Every entry in this file is a machine-learned estimate of what the listed functional would return, not a calculated or measured result. Some random noise has been added.

If estimated HSE06 is used for an extra Cu atom between lattice sites bound to a complex of one vacancy and one Te on adjoining lattice sites in silicon (remark: all defects neutral), the resulting interstitial trapping energy is 3.6 eV.
We report the estimated HSE06 overall cluster binding energy (all species neutral, positive when more stable than the fully separated parts) for the dopant-decorated vacancy P2Mg2V in silicon as 7.3 eV.
Note on Ru occupying one Si site and one Co atom in place of a host Si atom on neighbouring sites in SiGe: neutral-pair binding energy with estimated HSE06 is about 0.5 eV.
Estimated HSE06 stepwise interstitial binding energy for a single Ti interstitial trapped by a vacant site bordered by three Bi in substitutional positions in silicon (remark: all defects neutral): 2.0 eV.
Question: For the Hf interstitial with a single F atom replacing Ge as its nearest neighbour in germanium, what is the neutral binding energy (referenced to the two isolated neutral defects, positive if pairing is favoured) in estimated HSE06? Answer: 2.55 eV.
Q: What is the estimated HSE06 neutral-interstitial binding energy for silicon containing an interstitial Ag atom attached to a vacant site bordered by three B in substitutional positions? A: 4.1 eV.
For the binding energy (drop in energy from two distant neutral defects to one neutral pair) for a defect pair in SiGe, ordered as zinc blende (the real alloy is random) with the Sc-on-Ge substitution next to Ba substituting for Ge, the estimated HSE06 value is 2.0 eV.
Within the estimated HSE06 approximation, the total complex binding energy (summed formation energies of the neutral constituents minus that of the neutral cluster) for the Be2Te2V complex in silicon takes the value 9.1 eV.
For a defect pair in SiGe with a single Re atom replacing Si next to a single Mn atom replacing Si, we find the estimated HSE06 association energy (energy released on pairing, with all species neutral) to be 0.3 eV.
In the case of the La-on-Ge substitution with an extra H atom between lattice sites as its nearest neighbour in germanium, the association energy (energy released on pairing, with all species neutral) from estimated HSE06 is 1.8 eV.
As for silicon containing the N interstitial attached to a single Sb3V defect, the neutral-interstitial binding energy with estimated HSE06 comes out at about 0.99 eV.
In estimated HSE06, the pair binding energy associated with a defect pair in germanium with the S_Ge substitutional defect next to a substitutional Pt atom (remark: all defects neutral) is 1.7 eV.
